the cubic MoCaHg2O6(1 1 0) surface (Fm-3m, cubic) (from the bulk band edges) was studied in ML-r²SCAN, where its ionization energy equals 6.4 eV.
Within ML-r²SCAN+rVV10, amorphous Te60Co22Hf18 oxide (remark: a learned potential made the glass) is found to have a ρ of 6.0 g/cm³.